# Values estimated by a neural network for materials that may not exist (not simulated directly)

## tetragonal Mn$_{2}$CoPt$_{9}$ (space group P4/mmm, No. 123)
ML-DFT-r2SCAN results
resistivity times mean free path: 9.2 ×10⁻¹⁶ Ω m²

## tetragonal Mn$_{5}$ZnGa$_{2}$ (space group I4/mcm, No. 140)
ML-DFT-r2SCAN results
resistivity times mean free path: 19.7 ×10⁻¹⁶ Ω m²

## tetragonal Sr$_{2}$Pd$_{3}$AuSn$_{4}$ (space group P$\bar{4}$m2, No. 115)
ML-DFT-r2SCAN results
resistivity times mean free path: 15.2 ×10⁻¹⁶ Ω m²

## orthorhombic Ta$_{3}$NbMo$_{8}$ (space group Immm, No. 71)
ML-DFT-r2SCAN results
resistivity times mean free path: 9.8 ×10⁻¹⁶ Ω m²

## hexagonal Hf$_{2}$Al$_{3}$In$_{2}$Bi$_{24}$Pd$_{49}$ (space group P$\bar{6}$m2, No. 187)
ML-DFT-r2SCAN results
resistivity times mean free path: 24.1 ×10⁻¹⁶ Ω m²

## tetragonal Sc$_{3}$Ru$_{4}$Rh$_{4}$W (space group P$\bar{4}$m2, No. 115)
ML-DFT-r2SCAN results
resistivity times mean free path: 10.7 ×10⁻¹⁶ Ω m²

## monoclinic Zr$_{3}$TiNbCr$_{3}$N$_{8}$ (space group Cm, No. 8)
ML-DFT-r2SCAN results
resistivity times mean free path: 30.7 ×10⁻¹⁶ Ω m²

## trigonal LaFeAg$_{2}$Al$_{2}$ (space group P$\bar{3}$m1, No. 164)
ML-DFT-r2SCAN results
resistivity times mean free path: 23.3 ×10⁻¹⁶ Ω m²